# Neural-network predictions for known or invented materials (not simulated directly)

Compound & Symmetry & Case & Functional & Remark & Result \\
\hline
Ag2GeSeTe2 & Cmc2_1 & Se vacancy defect (v(Se)) & ML-r2SCAN+rVV10 with HSE06 band edges & further charges may be stable & acceptor ionization energy (0/−1) 0.30 eV \\
Ag2Cu2O3 & P1 & - & ML-DFT (r2SCAN) & - & electronic contribution to the dielectric constant from r2SCAN 8.6 \\
a-Ga8Ge30Te62 & - & - & ML-DFT (r2SCAN) & a learned potential made the glass & DC dielectric constant 25.2 \\
a-Al2O3-SiO2-B2O3 (40.1 mol% Al2O3 and 5.8 mol% B2O3, balance SiO2) & - & - & ML-r2SCAN+rVV10 & a learned potential made the glass & ΔE_form -3.03 eV per atom \\
Ba0.5Sr0.5TiO3/Ca0.5Pb0.5SnO3 on SrSnO3(001) & - & - & an ML model of a dielectric-dependent hybrid with spin–orbit coupling & this method failed a lab check & conduction band offset Ec(Ca0.5Pb0.5SnO3) − Ec(Ba0.5Sr0.5TiO3) 0.48 eV \\
BeCaMnP2 & P2_1/c & Ca vacancy hopping, ion charge: 2, path: the easiest & ML-r2SCAN+rVV10 on a learned potential's paths & - & diffusion energy barrier 1.27 eV \\
hafnium metal & P6_3/mmc & ruthenium dissolved at low concentration & ML-DFT (r2SCAN) & - & enthalpy of solution from the pure element 0.50 eV \\
a-Ag34Ge7Se53Te6 & - & - & ML-r2SCAN with HSE06's shift & a learned potential made the glass; this method failed a lab check & predicted optical band gap (Tauc) 0.80 eV \\